Estimates for ideal, clean interfaces

formula  theory  work of separation [J/m²]
rutile CoF2(100) on a TiO2(101) (I4_1/amd) substrate  estimated r2SCAN+rVV10  0.9
orthorhombic CoB(001) on a hexagonal Be(0001) substrate  estimated r2SCAN+rVV10  4.3